| Compound | Space group | Theory | High-frequency relative permittivity |
|---|---|---|---|
| NdGaTiO5 | C2/c, monoclinic | ML-HSE06 | 4.34 |
| Si2TeS2 | Cc, monoclinic | ML-HSE06 | 4.95 |